# Approximate values from a learned model for known or invented materials

With ML-r2SCAN, we obtain for the (010) surface plane of MgV2NiGe2O10 [C2221] (from the bulk band edges) an ionization potential (IP) of 6.4 eV.
With ML-r²SCAN+rVV10 with HSE06 band edges, we obtain for the Rh(111)–diamond-type C(111) interface an electron Schottky barrier of 4.0 eV.
Calculations on Rb3Ce2PuSe6 [C2/m] with ML-HSE06 yield an estimated Eg of 2.7 eV.
With ML-r2SCAN, we obtain for Tl3Sr deposited on Al2O3 (remark: a learned potential made the glass) an unrelaxed Wad of 1.2 J m⁻².